Estimates, from a fitted model

# ML-estimated highest zone-centre phonon frequency [cm⁻¹]; ML-estimated thermal conductivity [W/(m K)]; ML-estimated Debye temperature [kelvin]
K4SmAsC4O12, 1473, 1.22, 330
BeZn2Cl6, 622, 1.36, 190
Cl4PtRb2, 326, 0.91, 150
titanium diarsenide (Pnma, no. 62), 314, 5.7, 440
LaCo3B4O12, 1328, 4.53, 540
K2ZnSiO4, 941, 2.19, 400
Li3AgO2, 563, 3.40, 440
K2LiInCl6, 326, 0.91, 230
germanium dihydride, 2255, 7.9, 240
erbium orthoniobate, 816, 2.92, 430
Tb0.8La0.2, 125, 8.0, 160
Ba3Ta2Se8, 265, 0.53, 180
Lu2FeSnO6, 676, 3.58, 410
CeSi0.66B0.34Pt3, 464, 10.4, 230
Ba6Ca9Ga8N18, 647, 2.08, 390
RbEu3I7, 128, 0.69, 120